These calculated values have been blurred a little, so none is exact

approximate HSE06 run on hafnium oxide (HfO2) (space group Pca21, no. 29), C_O–F_O center finished: binding energy (positive if they attract) (C_O(+1) + F_O(+1) → C_O–F_O(+2)) = 0.07 eV